1. CaSeO4 [I41/a], Mg_Ca: ML-r2SCAN with HSE06 band edges (remark: further charges may be stable) (0/-) acceptor level above the valence band 5.2 eV
2. KAuS2 [P4/mbm], V_K: ML-HSE (remark: further charges may be stable) (0/-) acceptor level above the valence band 0.3 eV
3. cubic PtIn₆Ge₂O₉ [#225], Pt-site Sm: ML-r2SCAN with HSE06 band edges (remark: further charges may be stable; 4f levels left out) (0/-) acceptor level above the valence band 1.8 eV
4. RbAgSe4 [P212121], Sb_Se: ML-r2SCAN+rVV10 with HSE06 band edges (remark: further charges may be stable) (0/-) acceptor level above the valence band 1.1 eV